Machine-learning estimates, not calculations

| Crystal | Symmetry | Case | Method | Result |
|---|---|---|---|---|
| 4H-SiC | P63mc | first-neighbour pair formed by Mg substituting for C and As occupying one Si site | surrogate HSE06 | binding energy (positive if they attract) (As_Si(+1) + Mg_C(-1) → As_Si–Mg_C(0)) 1.47 eV |
| polar orthorhombic HfO2 | - | complex of Ta at a site normally held by Hf and the Na interstitial at nearest-neighbour separation | ML-HSE06 | binding energy (positive if they attract) (between neutral defects) 1.03 eV |